These calculated values have been blurred a little, so none is exact

approximate HSE06 gives the nearest-neighbour configuration of the S_O substitutional defect and Ti on the Hf sublattice in monoclinic HfO2 a binding energy (attraction positive) for S_O(0) + Ti_Hf(0) → S_O–Ti_Hf(0) of 0.62 eV.

approximate HSE06 gives a nearest-neighbor pair of a C_i interstitial and substitutional Ge on the Si sublattice in diamond cubic Si (Fd-3m) a binding energy (positive if they attract) (Ge_Si(0) + C_i(-1) → Ge_Si–C_i(-1)) of 0.13 eV.